Predictions of a model fitted to DFT for possibly hypothetical materials (not first-principles results)

Compound & Symmetry & Functional & Bulk elastic modulus [GPa] \\
\hline
Sr$_6$Y$_{15}$Zn$_3$Sn$_{10}$ & #8 & ML-r2SCAN meta-GGA & 49.0 \\
SnGaTe$_2$ & #122 & ML-r2SCAN+rVV10 & 31.9 \\